A fitted model's guesses for materials that may not exist:

ML-r2SCAN run on YIr2Si2 [Amm2] finished: room-temperature resistivity = 23.7 μΩ cm
ML-r2SCAN+rVV10 run on a-(SiO2)0.466(Ta2O5)0.227(CaO)0.307 (remark: a learned potential made the glass) finished: Young's modulus = 73 GPa
ML-r2SCAN run on amorphous ZrO2 with a crystalline Mo3AlC4 metal gate, interfacial oxygen 4.5 nm⁻² (remark: a learned potential made the glass; this method failed a lab check) finished: eWF = 4.02 eV
ML-r2SCAN run on Zr7Ta26C4N43 [P-3m1], (10-11) surface finished: E_vac − EF = 4.51 eV
ML-r2SCAN+rVV10 run on a-Pb0.69Hf0.31O0.27N0.694 (remark: a learned potential made the glass) finished: ΔE_form = -1.13 eV/atom
ML-HSE06 run on TlRbF4 [Pbcn] finished: estimated Eg = 4.85 eV
ML-r2SCAN run on NiCo2Ge2 [I4/mmm] finished: estimated Eg = 0.00 eV
ML-r2SCAN+rVV10 run on Na2WSb2Se6 [C2/m] finished: ΔHf = -0.58 eV/atom
ML-r2SCAN run on Pb2TiTcSe6 [C2/m] finished: ΔHf = -0.72 eV/atom
ML-r2SCAN with HSE06 band edges run on BiRuSe [P2_1/c], H interstitial (remark: further charges may be stable) finished: trap level Et − Ev (+/0) = 0.94 eV
ML-r2SCAN+U run on Sr2GdWO6 [C2/m] (remark: without LO-TO splitting) finished: top zone-centre optical mode = 805 1/cm
ML-r2SCAN, quasi-harmonic to first order run on Sr2HfO4 [P3m1] finished: direction-averaged linear expansion coefficient αL(300 K) computed with the r2SCAN functional = 9.0 10⁻⁶/K